Surrogate-model predictions

Calculations on a Si-on-O substitution paired with the Mn interstitial in hexagonal lanthanum sesquioxide (space group P-3m1, no. 164) with ML-estimated HSE (remark: shallow levels aren't counted) yield a transition level above valence band (+5/+3) of 2.33 eV.
With estimated HSE, we obtain for a Sb-on-Zr substitution paired with a Sr-on-Zr substitution in monoclinic zirconium(IV) oxide (space group P2_1/c, no. 14) (remark: shallow levels aren't counted) a transition level above valence band (+1/-1) of 1.16 eV.
With ML-HSE, we obtain for the Li interstitial paired with the N interstitial in diamond cubic elemental silicon (space group Fd-3m, no. 227) (remark: shallow levels aren't counted) a transition level above valence band (+1/0) of 0.17 eV.
Calculations on a Sn-on-Y substitution paired with the Be interstitial in cubic yttrium sesquioxide (space group Ia-3, no. 206) with ML-estimated HSE (remark: shallow levels aren't counted) yield a transition level above valence band (+1/-1) of 4.54 eV.
With ML-HSE, we obtain for a C-on-Ga substitution paired with an Y-on-Ga substitution in hexagonal gallium mononitride (remark: shallow levels aren't counted) a transition level above valence band (+2/+1) of 0.35 eV.
Calculations on B on Hf's site next to C on O's site in HfO2 (space group Pca21) with ML-estimated HSE (remark: shallow levels aren't counted) yield a transition level above valence band (+5/+3) of 2.37 eV.
Calculations on interstitial C next to interstitial Cl in h-BN (space group P63/mmc) with estimated HSE (remark: shallow levels aren't counted) yield a transition level above valence band (+1/0) of 2.55 eV.
With ML-estimated HSE, we obtain for a Mo-on-Ga substitution paired with a Mo-on-Ga substitution in β-gallium sesquioxide (space group C2/m, no. 12) (remark: shallow levels aren't counted) a transition level above valence band (+1/0) of 3.07 eV.
With ML-HSE, we obtain for a Ga-on-W substitution paired with a Re-on-W substitution in 2H-tungsten(IV) selenide (remark: shallow levels aren't counted) a transition level above valence band (0/-1) of 0.18 eV.
With ML-HSE, we obtain for a Li-on-Mg substitution paired with a Se-on-O substitution in B1 magnesium monoxide (remark: shallow levels aren't counted) a transition level above valence band (+1/0) of 1.37 eV.
With surrogate HSE, we obtain for an Al-on-Si substitution paired with a Na-on-C substitution in 3C-carborundum (space group F-43m, no. 216) (remark: shallow levels aren't counted) a transition level above valence band (+2/+1) of 0.8 eV.
Calculations on a C vacancy paired with the Fe interstitial in carbon (space group Fd-3m, no. 227) with estimated HSE (remark: shallow levels aren't counted) yield a transition level above valence band (+1/0) of 1.6 eV.
Calculations on a Mo-on-Ge substitution paired with the H interstitial in hexagonal germanium(IV) oxide with ML-predicted HSE (remark: shallow levels aren't counted) yield a transition level above valence band (+3/+2) of 2.01 eV.
With ML-predicted HSE, we obtain for a Cd-on-Zn substitution paired with a Cu-on-Zn substitution in zincite (zinc monoxide) (remark: shallow levels aren't counted) a transition level above valence band (+1/0) of 0.37 eV.
With ML-predicted HSE, we obtain for a Se-on-O substitution paired with the N interstitial in alpha-aluminum(III) oxide (remark: shallow levels aren't counted) a transition level above valence band (+2/+1) of 1.91 eV.
With ML-predicted HSE, we obtain for a Re-on-Sn substitution paired with an O self-interstitial in rutile tin(IV) oxide (space group P4_2/mnm, no. 136) (remark: shallow levels aren't counted) a transition level above valence band (+3/+1) of 1.29 eV.
With ML-HSE, we obtain for a Ta-on-Zr substitution paired with the H interstitial in ordered Hf0.5Zr0.5O2 (space group Pc, no. 7) (ordered alloy structure) (remark: shallow levels aren't counted) a transition level above valence band (-1/-2) of 5.02 eV.
Calculations on the F interstitial paired with the K interstitial in zinc-blende indium monophosphide (space group F-43m, no. 216) with surrogate HSE (remark: shallow levels aren't counted) yield a transition level above valence band (+2/0) of 0.02 eV.
With surrogate HSE, we obtain for a Nb-on-Si substitution paired with the K interstitial in alpha-quartz silicon(IV) oxide (remark: shallow levels aren't counted) a transition level above valence band (+1/0) of 4.72 eV.
Calculations on a C-on-Ge substitution paired with a Pt-on-Ge substitution in zinc-blende Si0.5Ge0.5 (ordered alloy structure) with surrogate HSE (remark: shallow levels aren't counted) yield a transition level above valence band (0/-1) of 0.66 eV.
Calculations on a S-on-N substitution paired with a Sn-on-Al substitution in wurtzite aluminium nitride with ML-estimated HSE (remark: shallow levels aren't counted) yield a transition level above valence band (+2/0) of 3.56 eV.
Calculations on a Sr-on-Si substitution paired with a Si self-interstitial in hafnium(IV) silicate (space group I4_1/amd, no. 141) with ML-HSE (remark: shallow levels aren't counted) yield a transition level above valence band (+3/+2) of 1.27 eV.
Calculations on an As-on-O substitution paired with a Mg-on-Zn substitution in indium gallium zinc oxide (space group P2/m, no. 10) (ordered alloy structure) with ML-HSE (remark: shallow levels aren't counted) yield a transition level above valence band (+1/0) of 1.84 eV.
Calculations on a F-on-Te substitution paired with a Te vacancy defect in zinc-blende cadmium(II) telluride (space group F-43m, no. 216) with ML-estimated HSE (remark: shallow levels aren't counted) yield a transition level above valence band (+1/-1) of 1.47 eV.
Calculations on a Ca-on-In substitution paired with a Sc-on-In substitution in cubic diindium trioxide with ML-estimated HSE (remark: shallow levels aren't counted) yield a transition level above valence band (+1/0) of 0.48 eV.